Machine-learning estimates, not calculations

Task: estimate the estimated HSE result for S on O's site next to interstitial Fe in monoclinic HfO2 (P21/c).
Answer: binding energy (positive if they attract) (S_O(+2) + Fe_i(+2) → S_O–Fe_i(+4)) -0.22 eV